Learned estimates of DFT results (not simulated directly):

ML-r²SCAN+U run on Li3WF8 (C2/c) finished: hole mass = 16 m_e